Task: estimate the ML-r2SCAN+rVV10 with HSE06 band edges result for a film of cubic Au(111) on tetragonal TeO$_2$(100) (remark: this method failed a lab check).
Answer: electron barrier 2.1 eV

Q: What does ML-r2SCAN+rVV10 with HSE06 band edges give for a film of cubic Fe(100) on cubic BeS(110) (remark: this method failed a lab check)?
A: The electron barrier is 1.4 eV.

Task: estimate the ML-r2SCAN+rVV10 with HSE06 band edges result for Fd-3m YNi2(100) on P63mc AlN(11-20) (remark: this method failed a lab check).
Answer: electron barrier 2.7 eV

Q: What does ML-r2SCAN+rVV10 with HSE06 band edges give for a film of cubic PrH$_2$(110) on trigonal Mg$_4$Ta$_2$O$_9$(0001) (remark: this method failed a lab check; 4f levels left out)?
A: The electron barrier is 0.8 eV.

Q: What does ML-r2SCAN+rVV10 with HSE06 band edges give for Pm-3m CoGa(110) on Pnma SnS(100) (remark: this method failed a lab check)?
A: The electron barrier is 0.5 eV.

Q: What does ML-r2SCAN+rVV10 with HSE06 band edges give for Fm-3m TiN(100) on I4/mmm CsAuCl3(001) (remark: this method failed a lab check)?
A: The electron barrier is 0.1 eV.

Task: estimate the ML-r2SCAN+rVV10 with HSE06 band edges result for a film of tetragonal Pt$_2$Si(101) on monoclinic ScTaO$_4$(010) (remark: this method failed a lab check).
Answer: electron barrier 2.1 eV

Task: estimate the ML-r2SCAN+rVV10 with HSE06 band edges result for a film of orthorhombic TaNi$_3$(010) on cubic Mg$_2$Sn(111) (remark: this method failed a lab check).
Answer: electron barrier 0.1 eV

Task: estimate the ML-r2SCAN+rVV10 with HSE06 band edges result for I4/mmm Y2BiO2(001) on Pca21 HfO2(100) (remark: this method failed a lab check).
Answer: electron barrier 1.2 eV

Q: What does ML-r2SCAN+rVV10 with HSE06 band edges give for a film of cubic LaBi(100) on cubic Li$_2$Se(111) (remark: this method failed a lab check)?
A: The electron barrier is 1.6 eV.

Q: What does ML-r2SCAN+rVV10 with HSE06 band edges give for a film of cubic TiN(100) on monoclinic HfO$_2$(10$\bar{1}$) (remark: this method failed a lab check)?
A: The electron barrier is 1.5 eV.

Task: estimate the ML-r2SCAN+rVV10 with HSE06 band edges result for a film of hexagonal Ti(0001) on cubic SrS(100) (remark: this method failed a lab check).
Answer: electron barrier 0.1 eV

Q: What does ML-r2SCAN+rVV10 with HSE06 band edges give for a film of cubic LaZn(110) on rhombohedral Ba$_3$Nb$_2$O$_8$(01$\bar{1}$2), coincidence cell 3 (remark: this method failed a lab check)?
A: The electron barrier is 1.1 eV.

Task: estimate the ML-r2SCAN+rVV10 with HSE06 band edges result for Fm-3m CoSi2(110) on I23 Bi12GeO20(110) (remark: this method failed a lab check).
Answer: electron barrier 1.4 eV

Q: What does ML-r2SCAN+rVV10 with HSE06 band edges give for a film of hexagonal Pr(0001) on cubic AlSb(100) (remark: this method failed a lab check; 4f levels left out)?
A: The electron barrier is 0.8 eV.

Q: What does ML-r2SCAN+rVV10 with HSE06 band edges give for a film of tetragonal Hf$_2$Ge(112) on cubic La$_2$Zr$_2$O$_7$(110) (remark: this method failed a lab check)?
A: The electron barrier is 1.3 eV.